{"compound": "V4Zn2FeW", "space_group": "Ama2", "method": "ML-DFT (r2SCAN)", "imaginary dielectric function ε2 (interband only) at 3 eV": 20.2}
{"compound": "Cs3FeF8", "space_group": "I-42m", "method": "ML-r2SCAN shifted to the HSE06 gap", "estimated absorption onset energy minus bandgap [eV]": 0.116}
{"compound": "Ca8CuAg2", "space_group": "Cm", "method": "ML-DFT (r2SCAN)", "width of the energy range where the principal components of Re ε differ in sign [eV]": 0.000}
{"compound": "ordered Cs1.2Na0.8PdCl4", "space_group": "I-42m", "method": "ML-r2SCAN and r2SCAN+rVV10", "highest polar LO phonon frequency [cm⁻¹]": 345}
{"compound": "La3Zn2Cd", "space_group": "P4/mmm", "method": "ML-DFT (r2SCAN)", "real part ε1 of the complex permittivity for 633 nm light": -5.2}
{"compound": "Ga3Fe3Co6NiPPd2", "space_group": "R-3m", "method": "ML-DFT (r2SCAN)", "maximum magnetic moment on an individual atom [μB]": 2.98}
{"compound": "Fe14H16CdN2O6Mo", "space_group": "C2/c", "method": "ML-r2SCAN+rVV10", "elastic stiffness C33 [GPa]": 156}
{"compound": "rhombohedral molybdenum disulfide (0001)/CaZn2As2(0001) heterojunction", "method": "ML-r2SCAN+rVV10 with HSE06 band edges", "CBO (MoS2 relative to CaZn2As2) [eV]": -0.81}